Machine-learning estimates for materials that may not exist (not first-principles results)

At the ML-r2SCAN level, Ca2YCu6 (P6/mmm) shows a visible light transmittance of a 10 nm film of 40.3 %.
At the ML-r2SCAN level, Cu4Ni4In (I4/m) shows a visible light transmittance of a 10 nm film of 26.6 %.
According to ML-r2SCAN, YPdSn (P-62m) has a visible light transmittance of a 10 nm film of 28.5 %.
At the ML-r2SCAN level, Ba6La4Ag10Pd15Au5 (P3) shows a visible light transmittance of a 10 nm film of 32.8 %.
According to ML-r2SCAN, RhAlSGe (F-43m) has a visible light transmittance of a 10 nm film of 40.3 %.
At the ML-r2SCAN level, Ta6Al9Ga2Ir (P-1) shows a visible light transmittance of a 10 nm film of 21.0 %.
According to ML-r2SCAN, La3Mg2Pt3In (Amm2) has a visible light transmittance of a 10 nm film of 32.3 %.
At the ML-r2SCAN level, Sc2MoRu3 (Cmmm) shows a visible light transmittance of a 10 nm film of 13.2 %.
At the ML-r2SCAN level, La6CuAu5 (Immm) shows a visible light transmittance of a 10 nm film of 29.4 %.
At the ML-r2SCAN level, Au4Si3 (I4/mmm) shows a visible light transmittance of a 10 nm film of 17.1 %.
According to ML-r2SCAN, ZrSc7Pt4Rh (Immm) has a visible light transmittance of a 10 nm film of 35.7 %.
According to ML-r²SCAN+rVV10, Ta2IrS5 (Cmcm) has a visible light transmittance of a 10 nm film of 46.1 %.
According to ML-r2SCAN, Cu3Mg (Pnma) has a visible light transmittance of a 10 nm film of 40.4 %.
At the ML-r2SCAN level, Mn5Co6Ga (Cmmm) shows a visible light transmittance of a 10 nm film of 21.8 %.
According to ML-r2SCAN, ScY2SnGe (P4/mmm) has a visible light transmittance of a 10 nm film of 26.4 %.
At the ML-r²SCAN+rVV10 level, V2CBi2 (P-3m1) shows a visible light transmittance of a 10 nm film of 21.0 %.
According to ML-r²SCAN+rVV10, SrPtNi2 (Pnma) has a visible light transmittance of a 10 nm film of 27.6 %.
At the ML-r2SCAN level, ScAlP3Pt8W2 (Cm) shows a visible light transmittance of a 10 nm film of 18.0 %.
At the ML-r2SCAN level, Ba2Ir3SrAs4 (P-4m2) shows a visible light transmittance of a 10 nm film of 46.0 %.
At the ML-r2SCAN level, La2NSe (R-3m) shows a visible light transmittance of a 10 nm film of 82.0 %.
According to ML-r2SCAN, Mg5Mn2CoRh2Au2 (I4/mmm) has a visible light transmittance of a 10 nm film of 25.6 %.
According to ML-r2SCAN, Mo2Al3Si2 (C2/m) has a visible light transmittance of a 10 nm film of 24.7 %.
At the ML-r2SCAN level, Ti2ZnGa (P4/mmm) shows a visible light transmittance of a 10 nm film of 24.8 %.
At the ML-r2SCAN level, Ca6Sn5Ga (Cmmm) shows a visible light transmittance of a 10 nm film of 42.3 %.
According to ML-r2SCAN, Pd3Zn (Immm) has a visible light transmittance of a 10 nm film of 23.8 %.
At the ML-r2SCAN level, Ca3PdAl3 (I-4m2) shows a visible light transmittance of a 10 nm film of 36.4 %.
According to ML-r2SCAN, BaYCuZn (F-43m) has a visible light transmittance of a 10 nm film of 39.2 %.
According to ML-r2SCAN, ScTe3Sn2 (P4/mmm) has a visible light transmittance of a 10 nm film of 17.7 %.
According to ML-r2SCAN, La9Zr5Ni4 (P4/mmm) has a visible light transmittance of a 10 nm film of 20.6 %.
According to ML-r2SCAN, Ba2NiPd3In4 (P-4m2) has a visible light transmittance of a 10 nm film of 37.8 %.
According to ML-r2SCAN, Ba3In (P63/m) has a visible light transmittance of a 10 nm film of 36.9 %.
According to ML-r2SCAN, Ti9Be3Pd8N4 (R-3m) has a visible light transmittance of a 10 nm film of 23.6 %.